an ML model of the study of a defect (r²SCAN, against HSE06's band edges) predicts that a Sb<sub>i</sub> center in Ba<sub>2</sub>ZnO<sub>3</sub> (C2/c, no. 15) (remark: further charges may be stable) has a defect formation energy E<sub>f</sub> (E<sub>F</sub> at midgap, most favorable chemical potentials) of 4.3 eV.